Surrogate-model predictions

Calculations on the tetragonal Ti₅Si₄ (001)/cubic HoRh (110) interface with ML-estimated r²SCAN+rVV10 yield a work per unit area to separate the interface into two free surfaces of 3.02 J/m^2.